Machine-learning estimates, not calculations

| formula | space group | case | functional | remark | result |
|---|---|---|---|---|---|
| low quartz (silica) | - | oxygen self-interstitial next to boron replacing silicon (O_i–B_Si) | ML-HSE06 hybrid DFT | - | pairing energy (neutral defects, > 0 is attractive) 1.99 eV |
| bixbyite indium oxide | Ia-3 | tin replacing indium next to iron replacing indium (Sn_In–Fe_In) | ML-estimated HSE06 hybrid DFT | - | pairing energy (neutral defects, > 0 is attractive) 0.51 eV |
| zinc-blende ZnS | F-43m | migration of the titanium interstitial, doubly positive | ML-estimated HSE06 hybrid DFT | - | migration barrier 1.3 eV |
| zinc-blende SiGe | F-43m | palladium replacing germanium next to nitrogen replacing silicon (Pd_Ge–N_Si), alloy in an ordered configuration | ML-HSE06 hybrid DFT | - | pairing energy ((N_Si–Pd_Ge)^{0} from N_Si^{0} + Pd_Ge^{0}, > 0 is attractive) 1.14 eV |
| β-gallium oxide | - | gallium self-interstitial next to a vacant oxygen site (Ga_i–Va_O) | ML-estimated HSE06 hybrid DFT | shallow levels aren't counted | (1-/1+) level relative to the valence band maximum 4.18 eV |
| rutile tin dioxide | P42/mnm | sulfur replacing oxygen next to carbon replacing oxygen (S_O–C_O) | ML-estimated HSE06 hybrid DFT | shallow levels aren't counted | (0/2+) level relative to the valence band maximum 2.56 eV |
| alpha-Al2O3 | R-3c | Ti on Al's site next to interstitial Cu | ML-HSE06 hybrid DFT | shallow levels aren't counted | (2+/3+) level relative to the valence band maximum 2.1 eV |
| zinc-blende aluminum arsenide | F-43m | vacant aluminum site next to calcium replacing aluminum (Va_Al–Ca_Al) | surrogate HSE06 hybrid DFT | shallow levels aren't counted | (4-/3-) level relative to the valence band maximum 1.91 eV |
| monoclinic zirconia | P21/c | chlorine interstitial next to indium replacing zirconium (Cl_i–In_Zr) | ML-predicted HSE06 hybrid DFT | - | pairing energy ((In_Zr–Cl_i)^{1+} from In_Zr^{0} + Cl_i^{1+}, > 0 is attractive) 0.99 eV |
| 4H-silicon carbide | P63mc | titanium replacing silicon next to tin replacing carbon (Ti_Si–Sn_C) | ML-predicted HSE06 hybrid DFT | shallow levels aren't counted | (1+/2+) level relative to the valence band maximum 0.37 eV |
| tetragonal strontium titanate | I4/mcm | Va_O-mediated Cl_O diffusion, singly positive | ML-predicted HSE06 hybrid DFT | - | migration barrier 2.31 eV |
| β-silicon nitride | - | silicon self-interstitial next to boron replacing silicon (Si_i–B_Si) | estimated HSE06 hybrid DFT | shallow levels aren't counted | (1-/0) level's depth below the conduction band minimum 1.57 eV |